Surrogate-model predictions

{"compound": "monoclinic HfO2", "system": "Al_Hf-V_Hf complex", "method": "ML-estimated HSE06", "neutral-state association energy [eV]": 1.17}
{"compound": "4H-SiC", "space_group": "P63mc", "system": "Ga substituting for Si paired with a Ni interstitial", "method": "ML-estimated HSE06", "binding energy in the neutral charge state [eV]": 1.7}